Note: every value here is a machine-learned estimate of the named method's result; none was calculated or measured. Some random noise has been added.

With the estimated DFT (r2SCAN) functional, the interfacial work of separation for a layer of Sn(100) on a substrate of YF3(010) with 13.6 atoms of H per square nanometre sandwiched between them (remark: not checked against measurements) works out to 0.0 J/m².
We consider substitutional Co neighboring substitutional Ag in Si, for which the estimated hybrid DFT (HSE06) binding energy (positive if they attract) (between neutral defects) is about 0.1 eV.
We report the estimated hybrid DFT (HSE06) pair binding energy (positive = bound) for neutral defects for a defect pair of Ba on the Si site and O on the Ge site (Ba$_\text{Si}$–O$_\text{Ge}$) in zinc-blende SiGe (ordered arrangement of the alloy atoms) as 3.5 eV.
If estimated hybrid DFT (HSE06) is used for interstitial niobium neighboring a tellurium substitutional on phosphorus (Nb_i–Te_P) in 3C-GaP, the resulting binding energy (positive if they attract) (between neutral defects) is 0.45 eV.
The estimated hybrid DFT (HSE06) data give the binding energy of the complex (neutral pair from neutral constituents, > 0 is attractive) for a vacancy of O next to interstitial W in hexagonal La2O3 (P-3m1) as 1.6 eV.
When an indium–chlorine defect pair (In(Si)–Cl(Si)) in diamond cubic Si is treated with estimated hybrid DFT (HSE06), the binding energy (positive if they attract) (between neutral defects) is about 2.6 eV.
The estimated DFT (r2SCAN) value of the segregation energy per atom (most stable interface position minus a position inside the semiconductor) for one S atom in an interstitial position sitting between the Os film and the Si(100) surface (remark: an idealized interface) is -1.9 eV.
Density functional theory with estimated DFT (r2SCAN) puts the interfacial work of separation (both surfaces relaxed, impurity retained by the one that binds it more strongly) for the interface between Sn(100) and HfSi(210) containing 13.2 atoms of S per square nanometre (remark: not checked against measurements) at about 0.7 J/m².
Property: interfacial work of separation (both surfaces relaxed, impurity retained by the one that binds it more strongly); system: an interface holding H at a coverage of 0.73 ML between Pd(111) and KTaO3(110) (remark: not checked against measurements); estimated DFT (r2SCAN) value: 0.8 J/m².
